# A fitted model's guesses for known or invented materials (not simulated directly)

| Crystal | Functional | Remark | Estimated Tauc gap [eV] |
|---|---|---|---|
| amorphous aluminum tantalum germanium oxide (Ta/(Al+Ta+Ge) = 0.4, Ge/(Al+Ta+Ge) = 0.13) | ML-r2SCAN with HSE06's shift | a learned potential made the glass; this method failed a lab check | 5.0 |
| amorphous hafnium tungsten tantalum silicon oxide (W/(Hf+W+Ta+Si) = 0.24, Ta/(Hf+W+Ta+Si) = 0.1, Si/(Hf+W+Ta+Si) = 0.08) | ML-r2SCAN with HSE06's shift | a learned potential made the glass; this method failed a lab check | 4.2 |
| amorphous SbS (atomic ratio Sb:S = 70:30) | ML-r2SCAN with HSE06's shift | a learned potential made the glass; this method failed a lab check | 0.4 |
| amorphous Se-Sb-Si (22 at.% Sb and 11 at.% Si, balance Se) | ML-r2SCAN with HSE06's shift | a learned potential made the glass; this method failed a lab check | 1.6 |
| amorphous Se-Sb-Te-Ge (22 at.% Sb, 22 at.% Te and 12 at.% Ge, balance Se) | ML-r2SCAN with HSE06's shift | a learned potential made the glass; this method failed a lab check | 1.2 |
| amorphous zirconium silicon tantalum oxide (Si/(Zr+Si+Ta) = 0.24, Ta/(Zr+Si+Ta) = 0.14) | ML-r2SCAN with HSE06's shift | a learned potential made the glass; this method failed a lab check | 5.1 |
| amorphous Fe84Ba16 oxide | ML-r2SCAN with HSE06's shift | a learned potential made the glass; this method failed a lab check | 4.0 |
| amorphous Ge54B46 oxynitride with 27% N | ML-r2SCAN with HSE06's shift | a learned potential made the glass; this method failed a lab check | 4.2 |